Surrogate-model predictions

According to ML-HSE06, the nearest-neighbour configuration of one Be atom in place of a host Si atom and Al at a site normally held by Si in 3C-SiC has an energy released by the reaction Al_Si(-1) + Be_Si(-2) → Al_Si–Be_Si(-3) of -1.03 eV.